Please note that all values here are machine-learned estimates of the indicated method's results, not actual calculations or measurements. Some random noise has been added.

The film-substrate work of separation (including relaxation, with the impurity remaining on the surface where it is more stable) obtained with estimated r²SCAN+rVV10 for Pd (001) deposited over carbon at a dose of 1.4e15 cm^-2 on ZrO2 (101) (tetragonal zirconia type) (remark: this method failed a lab check: a work of adhesion's change between two substrates) is about 0.8 J/m².
Going by estimated r²SCAN+rVV10, the relaxed adhesion energy (work per area to split the interface, minimized over which surface keeps the impurity) for the Hf (0001)/ZrO2 (210) (polar orthorhombic hafnia type) boundary decorated with 1.1e15 titanium atoms per square centimetre (remark: this method failed a lab check: a work of adhesion's change between two substrates) should be 2.7 J/m².
Based on estimated r2SCAN meta-GGA, the interfacial work of separation (both surfaces relaxed, impurity retained by the one that binds it more strongly) for the Ni (111)/TaN (001) (rock salt type) junction incorporating 4.2 atoms/nm² of hydrogen (remark: not checked against measurements) is estimated at 2.8 J/m².
Estimated r²SCAN+rVV10 work of separation after relaxation for Au (111)/monoclinic tungsten trioxide-type WO3 (001) with manganese at 3.7 atoms per nm² between film and substrate (remark: this method failed a lab check: a work of adhesion's change between two substrates): 0.9 J/m².
For the separation energy per unit area (after relaxation, impurity kept on the side that minimizes the energy) for TaN (110) (rock salt type) coated with In (101), with 8.3e14 nitrogen atoms per square centimetre at the boundary (remark: this method has passed no lab check, and failed one on pairs that react), the estimated r²SCAN+rVV10 value is 0.53 J/m².
